{"formula": "(NH4)2VOF4·H2O", "sg": "P21/c", "xc": "ML-r2SCAN+U shifted to the HSE06 gap", "lowest photon energy with direct absorption coefficient α_dir ≥ 1 μm⁻¹ [eV]": 5.92}
{"formula": "Ba2IBrF2", "sg": "No. 1", "xc": "ML-r2SCAN shifted to the HSE06 gap with spin–orbit coupling", "lowest photon energy with direct absorption coefficient α_dir ≥ 1 μm⁻¹ [eV]": 5.46}
{"formula": "Ba2K2TeSF2", "sg": "No. 99", "xc": "ML-r2SCAN shifted to the HSE06 gap", "lowest photon energy with direct absorption coefficient α_dir ≥ 1 μm⁻¹ [eV]": 3.33}
{"formula": "Cs2LiBiBr6", "sg": "R3", "xc": "ML-r2SCAN shifted to the HSE06 gap with spin–orbit coupling", "lowest photon energy with direct absorption coefficient α_dir ≥ 1 μm⁻¹ [eV]": 3.17}
{"formula": "C14H24AuKIn2O6S2", "sg": "No. 2", "xc": "ML-r2SCAN+rVV10 shifted to the HSE06 gap", "lowest photon energy with direct absorption coefficient α_dir ≥ 1 μm⁻¹ [eV]": 4.44}
{"formula": "BaFeO2", "sg": "P4/mmm", "xc": "ML-r2SCAN+U shifted to the HSE06 gap", "lowest photon energy with direct absorption coefficient α_dir ≥ 1 μm⁻¹ [eV]": 2.20}
{"formula": "Mo6H8N4O6Se2", "sg": "No. 1", "xc": "ML-r2SCAN+rVV10 shifted to the HSE06 gap", "lowest photon energy with direct absorption coefficient α_dir ≥ 1 μm⁻¹ [eV]": 2.10}
{"formula": "Na2Ac2O(BO3)2", "sg": "No. 14", "xc": "ML-r2SCAN shifted to the HSE06 gap", "lowest photon energy with direct absorption coefficient α_dir ≥ 1 μm⁻¹ [eV]": 6.11}
{"formula": "NaMgAlF6", "sg": "No. 74", "xc": "ML-r2SCAN shifted to the HSE06 gap", "lowest photon energy with direct absorption coefficient α_dir ≥ 1 μm⁻¹ [eV]": 9.60}
{"formula": "KThReN4", "sg": "No. 11", "xc": "ML-r2SCAN shifted to the HSE06 gap", "lowest photon energy with direct absorption coefficient α_dir ≥ 1 μm⁻¹ [eV]": 3.60}
{"formula": "Sr2CrSnO6", "sg": "C2/m", "xc": "ML-r2SCAN+U shifted to the HSE06 gap", "lowest photon energy with direct absorption coefficient α_dir ≥ 1 μm⁻¹ [eV]": 2.40}
{"formula": "C2H4CuP8O2", "sg": "No. 2", "xc": "ML-r2SCAN+rVV10 shifted to the HSE06 gap", "lowest photon energy with direct absorption coefficient α_dir ≥ 1 μm⁻¹ [eV]": 2.62}
{"formula": "Cs3Sr2UCdTe3Se6", "sg": "No. 12", "xc": "ML-r2SCAN+rVV10 shifted to the HSE06 gap", "lowest photon energy with direct absorption coefficient α_dir ≥ 1 μm⁻¹ [eV]": 1.64}
{"formula": "MnSnF6", "sg": "No. 14", "xc": "ML-r2SCAN+U shifted to the HSE06 gap", "lowest photon energy with direct absorption coefficient α_dir ≥ 1 μm⁻¹ [eV]": 4.57}
{"formula": "CaGaTcO6", "sg": "No. 149", "xc": "ML-r2SCAN+U shifted to the HSE06 gap", "lowest photon energy with direct absorption coefficient α_dir ≥ 1 μm⁻¹ [eV]": 2.55}
{"formula": "Cu2H20C20S7N16", "sg": "No. 148", "xc": "ML-r2SCAN+rVV10 shifted to the HSE06 gap", "lowest photon energy with direct absorption coefficient α_dir ≥ 1 μm⁻¹ [eV]": 3.12}
{"formula": "La2Y2ZrSnSe6O4", "sg": "No. 1", "xc": "ML-r2SCAN shifted to the HSE06 gap", "lowest photon energy with direct absorption coefficient α_dir ≥ 1 μm⁻¹ [eV]": 2.10}
{"formula": "BiAsTe3", "sg": "No. 12", "xc": "ML-r2SCAN shifted to the HSE06 gap with spin–orbit coupling", "lowest photon energy with direct absorption coefficient α_dir ≥ 1 μm⁻¹ [eV]": 0.50}
{"formula": "CsRbMoSeS2", "sg": "No. 12", "xc": "ML-r2SCAN+rVV10 shifted to the HSE06 gap", "lowest photon energy with direct absorption coefficient α_dir ≥ 1 μm⁻¹ [eV]": 1.44}
{"formula": "Ba2CaZr3O9", "sg": "No. 143", "xc": "ML-r2SCAN shifted to the HSE06 gap", "lowest photon energy with direct absorption coefficient α_dir ≥ 1 μm⁻¹ [eV]": 5.25}
{"formula": "SrO2", "sg": "No. 139", "xc": "ML-r2SCAN shifted to the HSE06 gap", "lowest photon energy with direct absorption coefficient α_dir ≥ 1 μm⁻¹ [eV]": 5.09}
{"formula": "CdFeIO6", "sg": "No. 149", "xc": "ML-r2SCAN shifted to the HSE06 gap", "lowest photon energy with direct absorption coefficient α_dir ≥ 1 μm⁻¹ [eV]": 3.24}
{"formula": "ordered Ga0.5Al0.5F3", "sg": "No. 148", "xc": "ML-r2SCAN shifted to the HSE06 gap", "lowest photon energy with direct absorption coefficient α_dir ≥ 1 μm⁻¹ [eV]": 9.15}
{"formula": "Cs3ZrAgSe4", "sg": "No. 4", "xc": "ML-r2SCAN+rVV10 shifted to the HSE06 gap", "lowest photon energy with direct absorption coefficient α_dir ≥ 1 μm⁻¹ [eV]": 3.44}